Compound & Symmetry & Method & Effective mass of electrons [m_0] \\
\hline
Sr$_{8}$CaBi$_{3}$I$_{9}$ & C2/m & ML-r²SCAN+rVV10 & 0.44 \\
Ba$_{3}$CaAs$_{2}$N$_{6}$ & P$\bar{3}$m1 & ML-DFT-r2SCAN & 0.45 \\
Y2ScAlS6 & R3 & ML-r²SCAN+rVV10 & 1.22 \\
C14H14N2O4Zn & P-1 & ML-r²SCAN+rVV10 & 7.3 \\
Ca2Cu2HfS5 & C2/m & ML-DFT-r2SCAN & 0.52 \\
K$_{4}$SeCl$_{2}$ & I4$_{1}$/amd & ML-r²SCAN+rVV10 & 0.43 \\
Sr$_{12}$Al$_{3}$GaP$_{12}$ & I4/m & ML-DFT-r2SCAN & 0.67 \\
YbAsO4 & P63mc & ML-DFT-r2SCAN & 41 \\
Li$_{3}$Y(BO$_{3}$)$_{2}$ & P2$_{1}$/c & ML-DFT-r2SCAN & 0.72 \\
Ge$_{23}$H$_{27}$ClO$_{4}$ & P1 & ML-r²SCAN+rVV10 & 1.50 \\
Tl$_{2}$TiF$_{6}$ & P1 & ML-r²SCAN+rVV10 & 15.5 \\
K$_{2}$LiBe$_{2}$F$_{7}$ & P$\bar{4}$2$_{1}$m & ML-DFT-r2SCAN & 0.63 \\
K$_{4}$VBr$_{3}$ & Cmmm & ML-r²SCAN+rVV10 & 0.95 \\
Ba$_{2}$CaMn$_{3}$V$_{5}$Si$_{4}$O$_{26}$ & P$\bar{1}$ & ML-r²SCAN+U+rVV10 & 23.4 \\
Rb$_{2}$NaTaSe$_{4}$ & Fddd & ML-r²SCAN+rVV10 & 1.59 \\
Al(H$_{2}$PO$_{4}$)$_{3}$ & R3c & ML-DFT-r2SCAN & 0.54 \\